Learned estimates of DFT results for materials that may not exist (not first-principles results)

* PrNiSbO$_{6}$ (P312, no. 149): ML-HSE06 (remark: 4f levels left out) estimated E$_{g}$ 3.15 eV
* Rb$_{2}$GeAs$_{2}$ (Ibam, no. 72): ML-HSE06 estimated E$_{g}$ 1.51 eV
* RuIrO$_{5}$ (P2$_{1}$, no. 4): ML-HSE06 estimated E$_{g}$ 0.15 eV
* SrTaSnBi3TeO8 (Pbcm): ML-HSE06 estimated E$_{g}$ 1.17 eV
* Ca$_{3}$V$_{2}$Fe$_{2}$Ag$_{3}$As$_{7}$ (P-62m, no. 189): ML-HSE06 estimated E$_{g}$ 0.00 eV
* Rb$_{3}$AgS$_{2}$ (R-3c, no. 167): ML-DD-RSH-CAM with spin-orbit coupling estimated E$_{g}$ 4.61 eV
* Ga$_{3}$(PO$_{4}$)$_{2}$·8H$_{2}$O (C2/m, no. 12): ML-HSE06 estimated E$_{g}$ 5.18 eV
* AsTeSe (P1, no. 1): ML-GW (G0W0 from r2SCAN) estimated E$_{g}$ 1.07 eV
* Y$_{7}$V$_{2}$CoPdO$_{18}$ (P2$_{1}$/c, no. 14): ML-HSE06 estimated E$_{g}$ 2.47 eV
* Rb$_{4}$GePbS$_{6}$ (Cm, no. 8): ML-HSE06 estimated E$_{g}$ 2.52 eV
* CdW$_{3}$(VO$_{3}$)$_{4}$ (C2, no. 5): ML-HSE06 estimated E$_{g}$ 1.11 eV
* Ag$_{2}$HgSiS$_{4}$ (I-42m, no. 121): ML-HSE06 estimated E$_{g}$ 1.53 eV
* Bi$_{2}$Te$_{3}$O$_{12}$ (Cm, no. 8): ML-HSE06 estimated E$_{g}$ 3.15 eV
* Ir$_{2}$SnSi (Pmmn, no. 59): ML-HSE06 estimated E$_{g}$ 0.00 eV
* FrPdH (I-4, no. 82): ML-HSE06 estimated E$_{g}$ 1.93 eV
* Hf3Sc2Zn3Ga3N11 (P-4m2): ML-HSE06 estimated E$_{g}$ 2.05 eV
* BaAs$_{2}$Se$_{4}$ (C2/m, no. 12): ML-HSE06 estimated E$_{g}$ 1.45 eV
* KSr3Sn11ReO16 (P1): ML-HSEsol estimated E$_{g}$ 1.62 eV
* BaCo$_{2}$P$_{2}$ (P-42m, no. 111): ML-HSE06 estimated E$_{g}$ 0.00 eV
* ZrGeSe2O9 (P31): ML-HSE06 estimated E$_{g}$ 5.24 eV
* HTe$_{2}$Cl (Cmce, no. 64): ML-HSE06 estimated E$_{g}$ 1.33 eV
* MgBe$_{5}$Pd$_{2}$Te$_{8}$ (P-4m2, no. 115): ML-HSE06 estimated E$_{g}$ 1.01 eV
* CaSn$_{2}$S$_{4}$ (Pnma, no. 62): ML-HSE06 estimated E$_{g}$ 1.98 eV
* Rb$_{2}$Ca$_{2}$O$_{3}$ (P2$_{1}$/m, no. 11): ML-G0W0 with spin-orbit coupling estimated E$_{g}$ 4.58 eV
* CaZnOTe (P2$_{1}$/m, no. 11): ML-HSE06 estimated E$_{g}$ 2.84 eV
* K$_{14}$Pa$_{7}$In$_{2}$Cu$_{14}$Se$_{33}$ (C2/m, no. 12): ML-HSE06 estimated E$_{g}$ 0.43 eV
* Cu$_{2}$Th$_{3}$S$_{7}$ (P1, no. 1): ML-HSE06 estimated E$_{g}$ 2.28 eV
* ZnFe$_{2}$S$_{4}$ (I-42m, no. 121): an ML model of an optimally tuned hybrid with spin-orbit coupling estimated E$_{g}$ 2.19 eV
* La11Al5In9Rh8 (I-4): ML-HSE06 estimated E$_{g}$ 0.00 eV
* Ni$_{2}$Pd$_{3}$C$_{9}$N$_{6}$ (I4/m, no. 87): ML-GW (G0W0 from r2SCAN) estimated E$_{g}$ 3.37 eV
* Ni$_{2}$FBr$_{3}$ (P-3m1, no. 164): ML-HSE06 estimated E$_{g}$ 3.63 eV
* BaCaSnO4 (P3): ML-HSE06 estimated E$_{g}$ 4.33 eV